To the reader: each result here is what a machine-learned model estimates the named functional would give, not a calculation or measurement. Some random noise has been added.

Q: What is the surrogate HSE06 neutral-pair binding energy for the first-neighbour pair formed by one H atom in place of a host O atom and an interstitial Al atom in rutile TiO2? A: 0.8 eV.
The interfacial work of separation (both surfaces relaxed, impurity retained by the one that binds it more strongly) obtained with surrogate r2SCAN+rVV10 for LaAlO3(10-14) (rhombohedral perovskite structure) covered first with 12.3 Cl atoms per square nanometre and then with RuAl(110) (remark: this method failed a lab check: a work of adhesion's change between two substrates) is 1.0 J/m2.
In the case of the Te2SnV complex in Si (Fd-3m) (remark: all defects neutral), the total cluster binding energy from surrogate HSE06 is 6.83 eV.
We consider substitutional As on the Si site and a single Na interstitial in adjacent positions in the silicon lattice, for which the surrogate HSE06 defect-pair binding energy (all species neutral, positive for attraction) is 0.2 eV.
Density functional theory with surrogate HSE06 puts the binding energy (cost of moving the two defects far apart, all species neutral) for a complex of substitutional N on the O site and one Al atom in an interstitial position at nearest-neighbour separation in β-Ga2O3 at about 4.1 eV.
The surrogate HSE06 data give the defect-pair binding energy (all species neutral, positive for attraction) for substitutional Hf on the Al site and interstitial O on neighbouring sites in AlAs (F-43m) as 2.5 eV.
Going by surrogate HSE06, the stepwise interstitial binding energy for an interstitial Na atom attached to a dopant-vacancy complex of composition BV in Ge (Fd-3m) (remark: all defects neutral) should be 2.41 eV.
In this work, the interface segregation energy (lowest-energy interface site minus semiconductor bulk site) for In occupying one Si site located at the Si(111)/Ca boundary (remark: an idealized interface) at the surrogate r2SCAN level is -1.35 eV.
For a system consisting of a defect pair in ZnTe (F-43m) with Na occupying one Zn site next to an interstitial Ta atom, the surrogate HSE06 neutral complex binding energy is about 2.1 eV.
For Se substituting for Si at the boundary between Si(111) and a film of La4Rh3 (relaxed from COD 1541074) (remark: an idealized interface), the segregation energy per dopant atom expected from surrogate r2SCAN is -2.6 eV.
At the surrogate HSE06 level, the complex binding energy (sum of the two neutral formation energies minus that of the neutral pair) for one Mn atom in an interstitial position in the first coordination shell of a single In atom replacing Zn in wurtzite ZnO is 0.49 eV.
The surrogate r2SCAN+rVV10 data give the separation energy per unit area (after relaxation, impurity kept on the side that minimizes the energy) for an interface holding 14.0 S atoms per square nanometre between Pd(111) and SnO2(110) (rutile structure) (remark: this method failed a lab check: a work of adhesion's change between two substrates) as 0.84 J/m2.
Within surrogate HSE06, the binding energy for the first-neighbour pair formed by Y occupying one Zn site and C occupying one S site in zinc-blende ZnS (remark: all defects neutral) comes to about 4.0 eV.
The surrogate HSE06 prediction for the pairing energy (isolated neutral defects minus neutral pair, positive if bound) of Na at an interstitial site immediately neighbouring one Zn atom in an interstitial position in bulk 2H-WSe2 is about 0.70 eV.
At the surrogate HSE06 level, the neutral complex binding energy for an extra Nb atom on the monolayer and the Li adatom on neighbouring sites in monolayer WSe2 is about 2.0 eV.
We report the surrogate HSE06 defect-defect binding energy for a pair of adjacent defects in rock-salt MgO comprising the Br_O substitutional defect and interstitial C (remark: all defects neutral) as 3.4 eV.
For the Ag(001)/Ta-ended 211 MAX-type Ta2AlC(0001) junction incorporating 3.1e14 H atoms per square centimetre (remark: not checked against measurements), the surrogate r2SCAN relaxed film-substrate work of separation is 2.2 J/m².
Using surrogate HSE06, we find that the defect binding energy (pair and separate parts all uncharged, positive means bound) for the 1NN complex of the C_Se substitutional defect with S at a site normally held by Se in bulk 2H-WSe2 is 0.1 eV.
